Values estimated by a neural network for real and hypothetical materials

Q: What does ML-r2SCAN+U give for Cu$_2$RuO$_2$Ag (P-1)?
A: The volume is 12.8 A^3/atom.

Q: What does ML-r²SCAN give for Hf$_6$Si$_2$P (P-62m)?
A: The volume is 18.4 A^3/atom.

Task: estimate the ML-r²SCAN result for Ti$_6$Zn$_9$Cu$_6$Ag$_4$Au$_5$ (Fddd).
Answer: volume 15.0 A^3/atom

Q: What does ML-r2SCAN+rVV10 give for LiZr3Te6 (P-3m1)?
A: The volume is 28.3 A^3/atom.

Task: estimate the ML-r²SCAN result for LaCoCuP$_2$ (I-4m2).
Answer: volume 16.5 A^3/atom

Task: estimate the ML-r²SCAN result for Mo$_2$Ga$_5$ (P4/mbm).
Answer: volume 15.9 A^3/atom

Task: estimate the ML-r2SCAN+rVV10 result for Ba2B4Sb3F2 (I4/mmm).
Answer: volume 20.4 A^3/atom

Q: What does ML-r2SCAN+rVV10 give for Pa$_2$Nb$_3$Cl$_7$F$_7$ (Pnnm)?
A: The volume is 21.5 A^3/atom.